Q: What does ML-r2SCAN+rVV10 give for PdS2 monolayer in contact with Zn(10-10)?
A: The W_ad (unrelaxed) is 0.44 J/m^2.

Q: What does ML-r2SCAN+rVV10 give for h-BN monolayer in contact with Ag(100)?
A: The W_ad (unrelaxed) is 0.39 J/m^2.

Q: What does ML-r2SCAN+rVV10 give for monolayer Bi2Se3 on TaN(100)?
A: The W_ad (unrelaxed) is 2.72 J/m^2.

Q: What does ML-r2SCAN+rVV10 give for monolayer α-In2Se3 (tetrahedral In down) on Td-WTe2?
A: The W_ad (unrelaxed) is 0.24 J/m^2.

Q: What does ML-r2SCAN+rVV10 give for PtS2 monolayer in contact with Ag(100)?
A: The W_ad (unrelaxed) is 0.91 J/m^2.

Task: estimate the ML-r2SCAN+rVV10 result for BiOBr monolayer in contact with Ti2CCl2.
Answer: W_ad (unrelaxed) 0.23 J/m^2

Q: What does ML-r2SCAN+rVV10 give for monolayer PtTe2 on CoSi2(110)?
A: The W_ad (unrelaxed) is 1.15 J/m^2.

Q: What does ML-r2SCAN+rVV10 give for monolayer PtTe2 on VSe2?
A: The W_ad (unrelaxed) is 0.32 J/m^2.